# A fitted model's guesses for materials that may not exist

| crystal | theory | remark | density ρ [g/cm³] |
|---|---|---|---|
| a-Zr0.51Ni0.49 | ML-r2SCAN | a learned potential made the glass | 7.46 |
| non-crystalline Ge0.37Ti0.36Sn0.27Ox | ML-r2SCAN+rVV10 | a learned potential made the glass | 4.67 |